Approximate values from a learned model for materials that may not exist (not first-principles results):

ML-r2SCAN+rVV10 run on ZrSi(010) (Cmcm) on Nb2O5(001) (C2/c) (remark: this method failed a lab check) finished: W_sep = 1.35 J/m²
ML-r2SCAN+rVV10 run on Au(100) (Fm-3m) on ZrGe2(010) (Cmcm) (remark: this method failed a lab check) finished: W_sep = 2.73 J/m²
ML-r2SCAN+rVV10 run on Fm-3m CaTe(100) on Pnma Co2Si(101) (remark: this method failed a lab check) finished: W_sep = 1.49 J/m²
ML-r2SCAN+rVV10 run on P6/mmm MgB2(0001) on I4/mcm RbN3(001) (remark: this method failed a lab check) finished: W_sep = 1.20 J/m²
ML-r2SCAN+rVV10 run on TbTe(100) (Fm-3m) on Cu(100) (Fm-3m), coincidence cell 4 (remark: this method failed a lab check) finished: W_sep = 1.70 J/m²
ML-r2SCAN+rVV10 run on Xe(111) (Fm-3m) on HfO2(010) (Pbca) (remark: this method failed a lab check) finished: W_sep = 0.20 J/m²
ML-r2SCAN+rVV10 run on Ag(100) (Fm-3m) on CuAl(001) (C2/m) (remark: this method failed a lab check) finished: W_sep = 2.41 J/m²
ML-r2SCAN+rVV10 run on AlAs(110) (F-43m) on AgInO2(01-12) (R-3m) (remark: this method failed a lab check) finished: W_sep = 1.31 J/m²
ML-r2SCAN+rVV10 run on I41/amd Mg2NF(001) on P-3m1 La2O2S(0001), fit 3 (remark: this method failed a lab check) finished: W_sep = 0.93 J/m²
ML-r2SCAN+rVV10 run on P63/mmc MnSb(10-10) on R-3m B(01-12) (remark: this method failed a lab check) finished: W_sep = 2.01 J/m²
ML-r2SCAN+rVV10 run on TiB2(10-11) (P6/mmm) on InF3(01-12) (R-3c), coincidence cell 2 (remark: this method failed a lab check) finished: W_sep = 1.46 J/m²
ML-r2SCAN+rVV10 run on WN(0001) (P-6m2) on HfSe3(001) (P21/m) (remark: this method failed a lab check) finished: W_sep = 2.35 J/m²